Output of a DFT surrogate for real and hypothetical materials (not first-principles results).

formula; space group; case; functional; remark; result
CoGaAl2O6; Cm; H_i defect, optimal growth conditions for forming the defect; ML-r²SCAN with HSE06 band edges; further charges may be stable; E_form (E_F at midgap) 0.68 eV
Cd3Te2S; P3m1; Li_Cd defect; an ML model of the study of a defect (r²SCAN+rVV10, against HSE06's band edges); further charges may be stable; defect formation enthalpy at mid-gap E_F under the growth conditions most favourable to the defect 0.26 eV
Li4B9S9; P321; interstitial H; an ML model of the study of a defect (r²SCAN+rVV10, against HSE06's band edges); further charges may be stable; defect formation enthalpy at mid-gap E_F under the growth conditions most favourable to the defect 1.68 eV
Ca2SnS4; Pca2_1; Va_S defect, optimal growth conditions for forming the defect; ML-r²SCAN+rVV10 with HSE06 band edges; further charges may be stable; E_form (E_F at midgap) 1.29 eV
ZnH2C4O4; C2/c; Mn_Zn defect; an ML model of the study of a defect (r²SCAN, against HSE06's band edges); further charges may be stable; defect formation enthalpy at mid-gap E_F under the growth conditions most favourable to the defect 0.56 eV
Gd3InS6; Pnnm; In_Gd defect, optimal growth conditions for forming the defect; ML-r²SCAN+rVV10 with HSE06 band edges; further charges may be stable; E_form (E_F at midgap) 0.57 eV
ZnGeAsP; Cc; Ni_Ge defect; an ML model of the study of a defect (r²SCAN, against HSE06's band edges); further charges may be stable; defect formation enthalpy at mid-gap E_F under the growth conditions most favourable to the defect 1.34 eV
Sc3PdO6; R-3; F_O defect, optimal growth conditions for forming the defect; ML-r²SCAN with HSE06 band edges; further charges may be stable; E_form (E_F at midgap) 0.84 eV
PtTa2O6; Pmna; F on O's site, in the growth that favours it most; ML-r²SCAN with HSE06 band edges; further charges may be stable; E_form (E_F at midgap) 0.93 eV
MgGeTeO6; P-31c; Mn_Mg defect; an ML model of the study of a defect (r²SCAN, against HSE06's band edges); further charges may be stable; defect formation enthalpy at mid-gap E_F under the growth conditions most favourable to the defect 0.06 eV
X1-YSO; -; Mg_Y defect, optimal growth conditions for forming the defect; ML-r²SCAN with HSE06 band edges; further charges may be stable; E_form (E_F at midgap) 0.06 eV
Li2MgSi; P-43m; Li_i defect, optimal growth conditions for forming the defect; ML-r²SCAN with HSE06 band edges; further charges may be stable; E_form (E_F at midgap) 1.54 eV
Ba2ZnMoO6; Fm-3m; Mo on Zn's site, in the growth that favours it most; ML-r²SCAN with HSE06 band edges; further charges may be stable; E_form (E_F at midgap) -2.72 eV
C8H12NO5PS2; P2_1/m; Va_O defect, optimal growth conditions for forming the defect; ML-r²SCAN with HSE06 band edges; further charges may be stable; E_form (E_F at midgap) 0.88 eV
barium aluminate; P6_3; C_O defect, optimal growth conditions for forming the defect; ML-r²SCAN with HSE06 band edges; further charges may be stable; E_form (E_F at midgap) 3.80 eV
K2PtAs2Se6; P312; Mn_Pt defect, optimal growth conditions for forming the defect; ML-r²SCAN+rVV10 with HSE06 band edges; further charges may be stable; E_form (E_F at midgap) 0.04 eV
BaMg(AsO4)F; C2/c; O_F defect, optimal growth conditions for forming the defect; ML-r²SCAN with HSE06 band edges; further charges may be stable; E_form (E_F at midgap) 1.27 eV
CdBeTe2; I-42d; Al on Be's site, in the growth that favours it most; ML-r²SCAN+rVV10 with HSE06 band edges; further charges may be stable; E_form (E_F at midgap) 0.43 eV
Ag2ZnSiSe4; I-4; Ni on Si's site, in the growth that favours it most; ML-r²SCAN with HSE06 band edges; further charges may be stable; E_form (E_F at midgap) 1.06 eV
zinc-blende magnesium sulfide; -; Zn_Mg defect, optimal growth conditions for forming the defect; ML-r²SCAN with HSE06 band edges; further charges may be stable; E_form (E_F at midgap) 0.13 eV
SrP2; P2_1/c; O_P defect, optimal growth conditions for forming the defect; ML-r²SCAN with HSE06 band edges; further charges may be stable; E_form (E_F at midgap) 2.05 eV
CdZn2Be2S5; P1; P_S defect; an ML model of the study of a defect (r²SCAN+rVV10, against HSE06's band edges, with one trapped carrier's self-interaction removed); further charges may be stable; defect formation enthalpy at mid-gap E_F under the growth conditions most favourable to the defect 0.68 eV
Li3Al2Ga2CuSe8; P-1; Cu on Ga's site, in the growth that favours it most; ML-r²SCAN+rVV10 with HSE06 band edges; further charges may be stable; E_form (E_F at midgap) 0.28 eV
Ga4Te2Se3S; Imm2; Br on Se's site, in the growth that favours it most; ML-r²SCAN+rVV10 with HSE06 band edges; further charges may be stable; E_form (E_F at midgap) 0.70 eV